| Compound | Symmetry | Case | Method | Remark | Result |
|---|---|---|---|---|---|
| Ga₄Si₃ | R3̄m, rhombohedral | vacancy-mediated Ga self-diffusion, ion charge: 3, path: the easiest | ML-r²SCAN on a learned potential's paths | - | migration barrier E_m 0.50 eV |
| MgCaNiWO₆ | Pc, monoclinic | - | ML-r²SCAN+U | without LO-TO splitting | top zone-centre optical mode 848 cm^-1 |
| P63/mmc Ti2GaN(0001) on P21/m PbTi3O7(100) | - | - | ML-r²SCAN+rVV10 | this method failed a lab check | work of separation per unit area 2.40 J/m^2 |
| α-B₆O(011̄2) with a tetragonal SnF₄(001) overlayer | - | - | ML-r²SCAN+rVV10 with HSE06 band edges | - | band offset VBM(SnF₄) − VBM(B₆O) -4.18 eV |
| Sr2Ti6O13 | C2/m | - | ML-GW (G0W0@r²SCAN+U) | - | estimated E_g 1.11 eV |
| ZnSc2S4 | I-42m | at 300 K | ML-DFT (r2SCAN) | - | lattice thermal conductivity κ_pure of isotopically pure material 6.3 W/(m K) |
| Ta₅Nb₆Rh | Cmmm, orthorhombic | neutral Nb vacancy (V_Nb), Nb-rich chemical potentials | ML-DFT (r2SCAN) | - | defect formation enthalpy ΔH_f 2.98 eV |
| hexagonal NdGa₂(0001)/h-YInO₃(112̄0) interface | - | - | ML-r²SCAN+rVV10 with HSE06 band edges | this method failed a lab check; 4f levels left out | electron Schottky barrier -0.04 eV |
| GaSb/In0.875Al0.125P on AlSb(001) | - | - | ML-HSE06 with spin–orbit coupling | this method failed a lab check | band offset VBM(GaSb) − VBM(In₀.₈₇₅Al₀.₁₂₅P) 0.78 eV |
| amorphous As62Sb7Se19Te12 | - | - | an ML model of a learned potential | - | density ρ 4.83 g/cm^3 |
| cubic C(111) with a tetragonal InGaSb₂(100) [zincblende (110)] overlayer | - | - | ML-r²SCAN+rVV10 with HSE06 band edges | - | band offset VBM(InGaSb₂) − VBM(C) 0.84 eV |
| Pt₃Sr electrode on a-HfO₂, with 4.5 O/nm² at the interface | - | - | ML-DFT (r2SCAN) | a learned potential made the glass; this method failed a lab check | effective gate work function φ_m,eff 4.79 eV |
| CsCa7Si3S12F3 | P31c | - | ML-hybrid DFT (HSE06) | - | estimated E_g 4.02 eV |
| Ti₆OSe₂ | C2/m, monoclinic | - | ML-DFT (r2SCAN) | - | plasma frequency 2.43 eV |
| amorphous Ti₂₈.₃Si₅O₆₆.₇ | - | - | ML-r²SCAN with HSE06's shift | a learned potential made the glass; this method failed a lab check | estimated E_Tauc 4.10 eV |
| amorphous SnGeTe (atomic ratio Sn:Ge:Te = 9:23:68) | - | - | ML-r²SCAN+rVV10 | a learned potential made the glass | density ρ 5.60 g/cm^3 |